Estimates for ideal, clean interfaces

compound; method; remark; work of separation W_sep [J/m2]
tetragonal SnO2 (100) on NaCl-type KI (100); ML-r²SCAN+rVV10; -; 0.47
β-Co (100) on B35 CoSn (10-10); ML-r²SCAN+rVV10; -; 3.09
orthorhombic Cr3C2 (001) on hexagonal Ru (10-11); ML-r²SCAN+rVV10; -; 5.48
B2 NdHg (110) on hexagonal Nb3Te4 (10-10); ML-r²SCAN+rVV10; -; 1.54
Cr (110) on a ZrC (001) substrate; ML-r²SCAN+rVV10; this method has passed no lab check, and failed one on pairs that react; 3.28
monoclinic ScNbO4 (010) on tetragonal BaWO4 (101); ML-r²SCAN+rVV10; -; 0.79
tetragonal Zr3Te (101) on hexagonal Tb (10-11); ML-r²SCAN+rVV10; -; 2.42
MgCu2-type ScNi2 (111) on α-BaCu2Se2 (001); ML-r²SCAN+rVV10; this method failed a lab check: work of separation; 3.01
P63/mmc Ho(0001) on P63/mmc Ti2AlC(0001); ML-r²SCAN+rVV10; -; 3.15
monoclinic Nb2Se (001) on face-centered cubic Pt (100); ML-r²SCAN+rVV10; -; 2.8
NaCl-type InTe (111) on α-Ti3SiC2 (0001); ML-r²SCAN+rVV10; -; 2.85
orthorhombic ZrGe2 (010) on rhombohedral LaCuO2 (01-12); ML-r²SCAN+rVV10; this method failed a lab check: work of separation; 1.49
ζ-Fe2N-type V2C (110) on orthorhombic Sr3GeO (100); ML-r²SCAN+rVV10; this method failed a lab check: work of separation; 2.25
A-Nd2O3 (0001) on hexagonal Si3N4 (0001); ML-r²SCAN+rVV10; -; 2.96
P63/mmc Zr2InN(0001) on I-4 ZnAl2Te4(100); ML-r²SCAN+rVV10; this method failed a lab check: work of separation; 1.78
Rh (111) on a GaN (10−10) substrate; ML-r²SCAN+rVV10; this method failed its lab check; 2.52
cubic CoAl (100) on Cu3Au-type HfIr3 (100); ML-r²SCAN+rVV10; -; 6.92
Fm-3m Co2MnSn(111) on Im-3m W(110); ML-r²SCAN+rVV10; -; 5.16
MAX-phase V2GaC (0001) on TiSi2 (010) [Cmcm]; ML-r²SCAN+rVV10; -; 4.96
Al (111) on a Na2O (111) substrate; ML-r²SCAN+rVV10; this method failed a lab check: a work of adhesion's change between two substrates; 0.39
orthorhombic Cu3Sn (001) on cubic HfW2 (100); ML-r²SCAN+rVV10; -; 3.6
B2 PrCd (110) on WC-type ZrTe (11-20); ML-r²SCAN+rVV10; -; 1.59
tetragonal AgTcO4 (001) on tetragonal K2MgH4 (001); ML-r²SCAN+rVV10; -; 0.4
cubic CoSi2 (110) on half-Heusler ThNiSn (110); ML-r²SCAN+rVV10; this method failed a lab check: work of separation; 2.82
orthorhombic AuSn4 (010) on hexagonal MoP (10-10); ML-r²SCAN+rVV10; -; 1.31
cubic Cu3Au (110) on orthorhombic Pd2B (010); ML-r²SCAN+rVV10; -; 2.93
Li(110) on BaF2(110) (fluorite structure); ML-r²SCAN+rVV10; this method failed a lab check: a work of adhesion's change between two substrates; 0.62
C2/m TaAs2(20-1) on Cmcm TiSi2(001); ML-r²SCAN+rVV10; -; 2.49
tetragonal MoSi2 (101) on hexagonal Cr2AlC (0001); ML-r²SCAN+rVV10; -; 4.6
P6/mmm YSi2(10-10) on Fm-3m ZrC(100); ML-r²SCAN+rVV10; -; 2.4
ζ-Fe2N-type W2C (010) on cubic Fe (110); ML-r²SCAN+rVV10; -; 4.79
B1 NdTe (100) on CuAu-I-type MnPt (001); ML-r²SCAN+rVV10; -; 2.03